Machine-learning estimates, not calculations

When a film of beryllium (0001) on MoN-terminated molybdenum mononitride (11−20) (δ-MoN structure) is calculated with ML-estimated r²SCAN+rVV10 (remark: this method has passed no lab check, and failed one on pairs that react), the interfacial cleavage energy is 3.27 J/m2.
We ran ML-estimated r²SCAN+rVV10 on YGe3 (010)/molybdenum (100) and found that its work of separation (WoS) is 4.19 J/m2.
We ran ML-estimated r²SCAN+rVV10 on barium orthoplumbate (110)/RbTmO2 (0001) and found that its work of separation (WoS) is 0.37 J/m2.
We ran ML-estimated r²SCAN+rVV10 on hexagonal cobalt (0001)/AuSn (0001) and found that its work of separation (WoS) is 2.52 J/m2.